Crystal; Functional; Remark; Result
amorphous aluminum yttrium oxynitride (Y/(Al+Y) = 0.38, N/(N+O) = 0.24); ML-r2SCAN meta-GGA; a learned potential made the glass; predicted electronic band gap taking tail states into account 3.18 eV
amorphous aluminum strontium oxynitride (Sr/(Al+Sr) = 0.05, N/(N+O) = 0.27); ML-r2SCAN meta-GGA; a learned potential made the glass; predicted electronic band gap taking tail states into account 3.06 eV
amorphous lanthanum silicon oxynitride (Si/(La+Si) = 0.41, N/(N+O) = 0.26); ML-HSE06 hybrid DFT; a learned potential made the glass; predicted electronic band gap taking tail states into account 4.12 eV
amorphous gallium aluminum tantalum oxynitride (Al/(Ga+Al+Ta) = 0.17, Ta/(Ga+Al+Ta) = 0.12, N/(N+O) = 0.29); ML-r2SCAN meta-GGA; a learned potential made the glass; predicted electronic band gap taking tail states into account 2.70 eV
a-Al0.69Y0.27Si0.04O1.52; ML-r2SCAN meta-GGA; a learned potential made the glass; predicted electronic band gap taking tail states into account 4.26 eV
a-Si0.26As0.37Te0.37; ML-HSE06 hybrid DFT; a learned potential made the glass; predicted gap without tail states 1.64 eV
a-Si0.74Mg0.21Ti0.05O1.79; ML-HSE06 hybrid DFT; a learned potential made the glass; predicted electronic band gap taking tail states into account 4.65 eV
amorphous As18Sb10S72; ML-HSE06 hybrid DFT; a learned potential made the glass; predicted gap without tail states 2.42 eV
a-Si0.84Al0.16O1.92; ML-HSE06 hybrid DFT; a learned potential made the glass; predicted electronic band gap taking tail states into account 6.16 eV
a-Si0.27As0.45Te0.23S0.05; ML-HSE06 hybrid DFT; a learned potential made the glass; predicted gap without tail states 1.74 eV
a-Al0.58Si0.33Ti0.09O1.71; ML-HSE06 hybrid DFT; a learned potential made the glass; predicted electronic band gap taking tail states into account 4.53 eV
a-Mg0.14Sb0.86; ML-HSE06 hybrid DFT; a learned potential made the glass; predicted gap without tail states 1.45 eV
a-Ge0.24Te0.76; ML-r²SCAN+D3; a learned potential made the glass; predicted gap without tail states 0.92 eV
amorphous Ge17Si6Se77; ML-HSE06 hybrid DFT; a learned potential made the glass; predicted gap without tail states 2.43 eV
a-Ge0.31Si0.05Sb0.04Te0.15Se0.45; ML-HSE06 hybrid DFT; a learned potential made the glass; predicted gap without tail states 1.81 eV